Output of a DFT surrogate for real and hypothetical materials:

amorphous Ta67Hf19Sb14 oxide was studied in ML-r2SCAN+rVV10 (remark: a learned potential made the glass), where its density equals 7.58 g/cm³.
Within ML-r2SCAN+rVV10, a-Ta$_{0.72}$Hf$_{0.28}$O$_{1.897}$N$_{0.309}$ (remark: a learned potential made the glass) is found to have a density of 8.55 g/cm³.
Within ML-r2SCAN+rVV10, a-Al$_{0.57}$P$_{0.32}$Ca$_{0.11}$O$_{1.35}$N$_{0.277}$ (remark: a learned potential made the glass) is found to have a density of 2.92 g/cm³.
Within ML-r2SCAN+rVV10, a-Si$_{36}$Ag$_{20}$Se$_{28}$Te$_{16}$ (remark: a learned potential made the glass) is found to have a density of 4.95 g/cm³.
Within ML-r2SCAN+rVV10, a-Si$_{0.67}$La$_{0.27}$Zr$_{0.06}$O$_{1.356}$N$_{0.339}$ (remark: a learned potential made the glass) is found to have a density of 3.98 g/cm³.
Co$_{29}$Zr$_{51}$B$_{15}$Ga$_5$ metallic glass was studied in ML-DFT-r2SCAN (remark: a learned potential made the glass), where its density equals 7.00 g/cm³.
Within ML-r2SCAN+rVV10, amorphous 52.9HfO$_2$-41.3SiO$_2$-5.8Ta$_2$O$_5$ (mol%) (remark: a learned potential made the glass) is found to have a density of 6.24 g/cm³.
Co$_{64}$Fe$_{15}$B$_{12}$Ti$_9$ metallic glass was studied in ML-DFT-r2SCAN (remark: a learned potential made the glass), where its density equals 7.93 g/cm³.
Within ML-r2SCAN+rVV10, a-Zr$_{0.8}$In$_{0.2}$O$_{0.76}$N$_{0.76}$ (remark: a learned potential made the glass) is found to have a density of 5.79 g/cm³.
amorphous 75.2Al$_2$O$_3$-15.2B$_2$O$_3$-9.5HfO$_2$ (mol%) was studied in ML-r2SCAN+rVV10 (remark: a learned potential made the glass), where its density equals 3.45 g/cm³.
Within ML-r2SCAN+rVV10, amorphous 78.7SrO-12.4Y$_2$O$_3$-9SiO$_2$ (mol%) (remark: a learned potential made the glass) is found to have a density of 4.49 g/cm³.
amorphous Nb85Si11Mg4 oxide was studied in ML-r2SCAN+rVV10 (remark: a learned potential made the glass), where its density equals 3.95 g/cm³.